Estimates, from a fitted model

Columns: ML-estimated bandgap [electron-volts]; ML-estimated Young's modulus [GPa]; ML-estimated polycrystalline shear modulus [GPa]; ML-estimated static dielectric constant; ML-estimated formation enthalpy [eV atom⁻¹]
CoBr3 1.8, 23.3, 9, 5.8, -0.59
Cs2Sn3ZnS8 2.8, 30.0, 12, 9.1, -0.88
Mo0.96W0.04S2 1.9, 96, 40, 12.4, -0.99
KTb2CuSe4 1.6, 65, 25, 13.3, -1.70
YbBiSe3 0.54, 56, 22, 39.9, -1.11
Na2In1.92Al0.08GeSe6 2.5, 26.4, 10, 9.3, -0.79
K2Ga2SiS6 3.6, 35.2, 14, 8.1, -1.19
KAg2AsSe4 1.8, 28.1, 11, 11.3, -0.38
KGeNbO5 3.7, 111, 43, 23.5, -2.45
RbDy0.99Y0.01S2 3.8, 72, 29, 10.5, -2.14
orthorhombic KCl·2H2O (space group #26) 6.8, 20.9, 8, 5.6, -1.30
rhombohedral Cr0.8Al1.2O3 (space group #167) 4.0, 354, 140, 10.4, -3.02
monoclinic Cu3NaPb0.6Sn1.4O6 (space group #15) 2.0, 101, 39, 11.6, -1.32
Cu0.5GePb1.75S3.2O0.8 1.6, 51, 20, 29.5, -0.67
CsGe2GaO6 4.9, 92, 35, 7.9, -2.07
Zn(CaP)2 1.8, 93, 38, 14.9, -1.08
SrGa2GeS6 3.2, 60, 23, 12.2, -1.14
Ba10Ge16(B2O17)3 5.1, 113, 44, 9.0, -2.54
cubic BaS0.7Se0.3 (space group #225) 3.5, 64, 26, 11.4, -2.39
Na4WO5 3.8, 95, 39, 10.4, -2.16
Mg0.06Ca0.94O 6.8, 189, 80, 12.3, -3.28
Zn0.75Ni0.25O 3.4, 182, 70, 14.5, -1.63
K0.6Ag5.4GeO8Se 1.8, 49.0, 18, 9.9, -0.79
Zn3Br4O 4.5, 28.2, 11, 6.4, -1.29